Formula & Theory & Remark & Reversible work of separation per unit interface area [J/m²] \\
\hline
bilayer of SbAgI & ML-r²SCAN+rVV10 & this method failed a lab check & 0.24 \\
bilayer of Ta3SiTe6 & ML-r²SCAN+rVV10 & this method failed a lab check & 0.36 \\
bilayer of VBr2 & ML-r²SCAN+rVV10 & this method failed a lab check & 0.21 \\
bilayer PbBi2Te4 & ML-r²SCAN+rVV10 & this method failed a lab check & 0.31 \\
bilayer of NbCu2Te3 & ML-r²SCAN+rVV10 & this method failed a lab check & 0.35 \\
bilayer of B2S2O9 & ML-r²SCAN+rVV10 & this method failed a lab check & 0.24 \\
bilayer of SeP & ML-r²SCAN+rVV10 & this method failed a lab check & 0.26 \\
bilayer of CoNiS4 & ML-r²SCAN+rVV10 & this method failed a lab check & 0.79 \\
bilayer of Nb3RhSe8 & ML-r²SCAN+rVV10 & this method failed a lab check & 0.36 \\
bilayer of CrTe3 & ML-r²SCAN+rVV10 & this method failed a lab check & 0.42 \\
bilayer of CdCl2 & ML-r²SCAN+rVV10 & this method failed a lab check & 0.18 \\
bilayer of Bi2S3 & ML-r²SCAN+rVV10 & this method failed a lab check & 0.27 \\